Crystal  Space group  Method  Result
Sc₂AlSi₂  Cmmm, No. 65  ML-r2SCAN, from the Fermi surface  direction-averaged plasma frequency 3.86 eV
CuSi₄NiHgPd₃S₂  P4mm, No. 99  ML-DFT-r2SCAN  plasma frequency 3.88 eV